magnesium hafnium oxide (Mg6HfO8) (space group Fm-3m) by ML-r2SCAN → predicted E_g 5.40 eV
mercury cadmium nickel selenide (Hg2Cd2NiSe5) (space group I4122) by ML-r2SCAN → predicted E_g 0.07 eV